Calculated results with some random noise added

Crystal, Symmetry, System, Method, Remark, Result
baddeleyite-type HfO2, -, complex of Ba at a Hf site and a W_Hf substitution, approximate HSE06, -, ε(-1/-2) referenced to the valence band edge 4.43 eV
α-Al2O3, -, iron in place of one aluminum atom, approximate HSE06, -, thermodynamic +1/0 level above the valence band 0.83 eV
monoclinic ZrO2, -, nearest-neighbour pair of Mg occupying one Zr site and one La atom in place of a host Zr atom, approximate HSE06, the host may rearrange around La_Zr–Mg_Zr(0); the host may rearrange around La_Zr–Mg_Zr(-1), location of ε(0/-1) above the valence band edge 0.96 eV
beta-Ga2O3, C2/m, germanium at a gallium site paired with nitrogen at an oxygen site, approximate HSE06, the host may rearrange around Ge_Ga–N_O(+3), location of ε(+3/+2) above the valence band edge 0.6 eV